Surrogate-model predictions

Compound & Theory & Remark & Result \\
\hline
Cu(001) on LiCl(001) (rock salt structure) & ML-r²SCAN+rVV10 & this method failed a lab check: a work of adhesion's change between two substrates & ideal work of separation (W_sep) 0.4 J/m2 \\
rhombohedral SrSn2As2(0001)/hexagonal ZnS(0001)A [4H polytype] junction & ML-r²SCAN+rVV10 & this method failed a lab check: work of separation & separation work 0.7 J/m2 \\
fcc Pt(110)/cubic GaP(100) junction & ML-r²SCAN+rVV10 & this method failed a lab check: work of separation & separation work 4.2 J/m2 \\
antifluorite Ir2P(110)/hexagonal HfB2(0001) junction & ML-r²SCAN+rVV10 & - & separation work 5.8 J/m2 \\